Predictions of a model fitted to DFT for real and hypothetical materials.

Formula	Space group	Case	Method	Remark	Result
GeP	C2/m	point defect Si_P, under the most favorable growth conditions for the defect	ML-r²SCAN+rVV10 with HSE06 band edges	further charges may be stable	formation energy with the Fermi level at midgap 1.0 eV
Zr2(GeN2)N2	P-3m1	-	ML-r²SCAN, without spin-orbit coupling, over all directions	-	electron effective mass 0.6 m0
monolayer MoSe2 on TiN(110)	-	-	ML-r²SCAN+rVV10 with HSE06 band edges	this method failed a lab check	electron barrier height 0.4 eV
Na2Am2TlAgS6(11-20)	R-3m	-	ML-r²SCAN	-	E_surf 0.5 J m-2
Ti8InMoIr2W7	P6_3/mmc	-	ML-r²SCAN	-	E_form -0.3 eV atom⁻¹
Ca3YN3	P2_1/c	point defect Va_N	ML-DD-RSH-CAM	further charges may be stable	(0/-) level relative to the valence band maximum 3.1 eV
ZrSnI6	P-31c	-	ML-r²SCAN+rVV10	-	hole mass 1.4 m0
film of crystalline MoZrN2 on a-HfO2	-	-	ML-r²SCAN	a learned potential made the glass	work per unit area to separate the interface without relaxation 2.5 J m-2
Nb15Se8S4(0001)	R-3m	-	ML-RPBE	-	H adsorption energy (RPBE) -0.2 eV
GaSb2Pb3Cl3O6	C2/c	-	ML-HSE06	-	estimated band gap Eg 3.5 eV
RbGa9Se13S2	Pmmn	-	ML-HSEsol	without LO-TO splitting	top zone-centre optical mode 387 cm⁻¹
film of crystalline TiSnC2 on a-ZrO2	-	-	ML-r²SCAN	a learned potential made the glass	work per unit area to separate the interface without relaxation 1.8 J m-2
V2Co3Mo4Ir9	Imm2	-	ML-PBEsol	-	bulk resistivity at room temperature 34 μΩ-cm
MgRh2Sn2(110)	P4/mbm	-	an ML model of the study of adsorption in HSE06 (starting from r²SCAN's structures)	-	oxygen adsorption energy calculated with the HSE06 hybrid functional 0.2 eV
YAlS3	P2_1/c	-	ML-r²SCAN+U	-	hole mass 1.6 m0
Bi12GeO20(110) deposited on Ba3V2O8(0001)	-	-	ML-r²SCAN+rVV10 with HSE06 band edges	-	barrier height for holes going from the film to the substrate 0.8 eV
junction between In0.5625Al0.125Ga0.3125P and Al0.8125Ga0.1875As0.6875Sb0.3125 on GaAs(001)	-	-	ML-HSE06+SOC	this method failed a lab check	barrier height for electrons going from the first layer to the second layer 0.0 eV
melt-quenched amorphous In0.6W0.18Sn0.15Zn0.07O1.81	-	-	ML-r²SCAN with HSE06's shift	a learned potential made the glass; this method failed a lab check	estimated optical band gap (Tauc) 3.2 eV
Ba6La2Fe4O15	Cc	-	ML-r²SCAN	-	electron effective mass 23 m0
melt-quenched amorphous SiHfSrOxNy (Si:Hf:Sr = 54:29:17, O:N = 87:13)	-	-	an ML model of a learned potential	-	mass density ρm 4.1 g/cm3
BaMoO3(100) on top of InP(110)	-	-	ML-r²SCAN+rVV10 with HSE06 band edges	this method failed a lab check	electron barrier height 0.3 eV
MnPtF6	R-3	-	ML-r²SCAN+U	-	electron effective mass 4 m0
monolayer BiOBr on Ni(100)	-	-	ML-r²SCAN+rVV10	-	energy per unit area to separate the interface into unrelaxed slabs 0.7 J m-2
Sc5Tl2B8(40-41)	R-3m	-	ML-r²SCAN+rVV10	-	WF 3.7 eV